Calculated results with some random noise added

crystal & system & functional & remark & (5+/6+) level's depth below the conduction band minimum [eV] \\
\hline
monoclinic hafnium oxide & sulfur on the oxygen site complexed with the nitrogen interstitial & approximate HSE06 hybrid DFT & S_O–N_i(+6) may not be converged; S_O–N_i(+5) can rearrange into a lower defect; S_O–N_i(+5) may not be converged; S_O–N_i can rearrange into a lower defect; a level of S_O–N_i may be missing & 4.36 \\